Estimates, from a fitted model

Each compound, then its ML-estimated bulk modulus K [GPa]
copper stannate (CuSnO₃) (Pnma): 115
CaFe2Sb2 (I4/mmm): 55
RbIn₄: 28.5
IrLi₂O₇RuSe₂: 63
K₃EuV₂Se₈: 19.8
Ba0.9Sr0.1F2: 58
Ba₉Eu₃Rh₈S₂₈: 64
La₀.₈₅Y₀.₁₅Sb (Fm3̄m): 60